All values below are estimates from a machine-learned model of what the named method would give, not calculations or measurements. Some random noise has been added.

Next is the N interstitial at the Sc3RuC4/Si(110) interface (remark: an idealized interface), where ML-estimated r2SCAN puts the solute segregation energy (energy with the dopant at its preferred interface site less that with it in the semiconductor) at about -3.34 eV.
As for an extra Cu atom between lattice sites in the first coordination shell of the Fe interstitial in quartz-type GeO2, the neutral binding energy (referenced to the two isolated neutral defects, positive if pairing is favoured) with ML-estimated HSE06 comes out at 0.63 eV.
For the Cr interstitial next to interstitial Cl in CdTe, ML-estimated HSE06 gives the neutral-pair binding energy (positive when the pair is more stable than its separate neutral parts) as about 1.6 eV.
Next is the In-on-Si substitution at the interface that Si(111) forms with Ca (remark: an idealized interface), where ML-estimated r2SCAN puts the bulk-to-interface transfer energy (dopant energy at the best interface site minus that in the semiconductor) at -0.84 eV.
Entry for Sb substituting for Si at the interface between Sc and Si(001) (remark: an idealized interface): ML-estimated r2SCAN best-site segregation energy = about -1.0 eV.
The predicted relaxed separation energy per unit area for an interface holding 7.0 atoms/nm² of N between Rh(001) and zircon-type ScPO4(100) (remark: this method failed a lab check: a work of adhesion's change between two substrates), using ML-estimated r2SCAN+rVV10, is 0.60 J/m².
The ML-estimated HSE06 neutral-pair binding energy (positive when the pair is more stable than its separate neutral parts) for a pair of adjacent defects in monolayer WSe2 comprising a single Al adatom and the W adatom is about 0.5 eV.
According to ML-estimated r2SCAN, the film-substrate work of separation (including relaxation, with the impurity remaining on the surface where it is more stable) for PtCoO2(01-12) (delafossite structure) covered first with 8.1 atoms/nm² of O and then with Au(001) (remark: not checked against measurements) equals 1.1 J/m².
What does ML-estimated r2SCAN give for the segregation energy (negative when the best interface site is more stable than a site inside the semiconductor) of Zn on a host lattice site at the buried interface of Y-covered Ge(001) (remark: an idealized interface)? -1.5 eV.
As for P on the Si sublattice at the junction of PtGe (MnP type) and Si(001) (remark: an idealized interface), the segregation energy (minimum dopant energy over interface sites minus its energy within the semiconductor) with ML-estimated r2SCAN comes out at -0.7 eV.
Using ML-estimated r2SCAN+rVV10, we find that the relaxed separation work (lower of the values for leaving the impurity on the film or on the substrate) for the In(101)/fluorite-type BaF2(111) interface with Ti at 10.6 atoms per nm² (remark: this method failed a lab check: a work of adhesion's change between two substrates) is 1.5 J/m2.
